Machine-learning estimates.

Zn2(O2)2·H2O [Fmm2], (111) surface
functional: ML-r2SCAN
ionization energy: 5.78 eV

Y₂O₂Se(001) slab [I4/mmm, tetragonal]
functional: ML-r2SCAN+rVV10
ionization energy: 6.57 eV

Sr₃La₂Tl₄W₃O₁₈(011) slab [P1̄, triclinic]
functional: ML-r2SCAN
ionization energy: 5.20 eV

InAl3P4 [Pmn21], (110) surface
functional: ML-r2SCAN+rVV10
ionization energy: 5.89 eV

YScSe3 [C2], (10-2) surface
functional: ML-r2SCAN+rVV10
ionization energy: 5.64 eV

BAlN₂(010) slab [Pmc2₁, orthorhombic]
functional: ML-r2SCAN+rVV10
ionization energy: 5.96 eV

SiSe₂(211) slab [I4̄3m, cubic]
functional: ML-r2SCAN+rVV10
ionization energy: 5.87 eV

NbVO₅ (niobium vanadium oxide) [P4₂/m, tetragonal], (101) facet
functional: ML-r2SCAN
ionization energy: 8.53 eV

Tb₃AlSe₆ (terbium aluminum selenide) [Cmc2₁, orthorhombic], (131) facet
functional: ML-r2SCAN
remark: 4f levels left out
ionization energy: 5.54 eV

In₂Te₂Se(107) slab [I4₁md, tetragonal]
functional: ML-r2SCAN+rVV10
ionization energy: 5.56 eV

BaO₆ (barium oxide) [P4₁2₁2, tetragonal], (001) facet
functional: ML-r2SCAN+U
ionization energy: 5.87 eV

Na2WO3(TeO3) [P213], (110) surface
functional: ML-r2SCAN
ionization energy: 6.54 eV

Pr₃O₄I(130) slab [Cmcm, orthorhombic]
functional: ML-r2SCAN
remark: 4f levels left out
ionization energy: 4.85 eV

Y₆Zr₆Sn₈O₃₇ (yttrium zirconium tin oxide) [P1̄, triclinic], (100) facet
functional: ML-r2SCAN
ionization energy: 6.18 eV

Nd₂Si₂O₇(101) slab [P2₁/m, monoclinic]
functional: ML-r2SCAN
remark: 4f levels left out
ionization energy: 5.78 eV

Al₂Zn₂IBr₁₀Cl(110) slab [C2, monoclinic]
functional: ML-r2SCAN
ionization energy: 6.94 eV

RbNi₂GeO₃(AsO₄) [R3̄, rhombohedral], (0001) facet
functional: ML-r2SCAN+U+rVV10
ionization energy: 3.93 eV

CaFe2O4 [P4122], (110) surface
functional: ML-r2SCAN+U
ionization energy: 4.80 eV

C₈H₈N₄O₂(101̄) slab [P1̄, triclinic]
functional: ML-r2SCAN+rVV10
ionization energy: 5.74 eV

LiZnZrVN₄(010) slab [Pc, monoclinic]
functional: ML-r2SCAN
ionization energy: 4.62 eV

ScTa6Cl18 [R-3], (12-32) surface
functional: ML-r2SCAN
ionization energy: 5.31 eV

NaZnSb (sodium zinc antimonide) [Pbca, orthorhombic], (120) facet
functional: ML-r2SCAN+rVV10
ionization energy: 3.78 eV

BeSiO3 [P42/mnm], (101) surface
functional: ML-r2SCAN+rVV10
ionization energy: 7.93 eV

UO₂(HSO₄)₂(001) slab [P2₁/c, monoclinic]
functional: ML-r2SCAN
ionization energy: 8.65 eV

LiIn₅Hf₂(BO₃)₈(213̄0) slab [P6₃/m, hexagonal]
functional: ML-r2SCAN
ionization energy: 6.69 eV

Ti3O3N2 [P-1], (1-10) surface
functional: ML-r2SCAN
ionization energy: 6.27 eV

MnNbO₄ (manganese niobium oxide) [P1̄, triclinic], (011̄) facet
functional: ML-r2SCAN+U+rVV10
ionization energy: 6.65 eV

Ba₃RaMg₂Te₂O₁₂(111) slab [Cm, monoclinic]
functional: ML-r2SCAN
ionization energy: 4.45 eV

NaSr₄SiS₄(110) slab [Ccce, orthorhombic]
functional: ML-r2SCAN
ionization energy: 3.01 eV

Ca₃Bi₂Te₆ (calcium bismuth telluride) [R3̄m, rhombohedral], (101̄7) facet
functional: ML-r2SCAN+rVV10
ionization energy: 4.93 eV

C₁₂H₁₇OP(100) slab [P2₁, monoclinic]
functional: ML-r2SCAN+rVV10
ionization energy: 5.00 eV

CuSiN₂(110) slab [Pca2₁, orthorhombic]
functional: ML-r2SCAN
ionization energy: 5.37 eV